# Output of a DFT surrogate for possibly hypothetical materials (not calculations)

a TiC (100)/RuGe (100) Schottky contact was studied in ML-r2SCAN+rVV10 with HSE06 band edges (remark: this method failed a lab check), where its n-type barrier height equals 0.29 eV.

Within ML-r2SCAN with HSE06 band edges, substitutional phosphorus on the silicon site in CaZrSi2O7 (space group C2, no. 5) (in the growth that favours it most) (remark: further charges may be stable) is found to have a defect formation energy at mid-gap of -0.21 eV.